Estimates from a network trained on simulations for real and hypothetical materials (not simulated directly)

ML-r2SCAN+rVV10 with HSE06 band edges run on Sr2NBr (10-14) on Cu2CdSiTe4 (001), coincidence cell 2 finished: valence offset (film less substrate) = -0.44 eV
ML-DFT (r2SCAN) run on Ba2AsSe (I41/amd) finished: predicted band gap = 0.50 eV
ML-DFT (r2SCAN) run on amorphous Al36.5Sr8O41.1N14.4 (remark: a learned potential made the glass) finished: formation energy = -2.61 eV/atom
ML-DFT (r2SCAN) run on Dy (P63/mmc), isolated Ir solute atom finished: heat of solution from its element = -0.80 eV